However they are worded, all statements below give machine-learned estimates of the named method's results, not calculations or measurements. Some random noise has been added.

In surrogate HSE, the defect-pair binding energy associated with a single hafnium adatom immediately neighbouring the chlorine adatom in 1L-MoTe₂ (remark: all defects neutral) is 1.7 eV.
Surrogate HSE puts the binding energy (positive if they attract) (between neutral defects) for As on C's site next to interstitial Zr in 4H-SiC (P63mc) at about 0.37 eV.
The pair stabilization energy (energy saved by combining two neutral defects into a neutral complex) obtained with surrogate HSE for the first-neighbour pair formed by an empty Se lattice site and one oxygen atom adsorbed on the sheet in 1L-WSe₂ is 3.5 eV.
For a system consisting of a substitutional hydrogen impurity at the oxygen site paired with interstitial tantalum in rutile SnO2 (P4_2/mnm), the surrogate HSE E_bind (neutral defects, positive = bound) is about 0.5 eV.
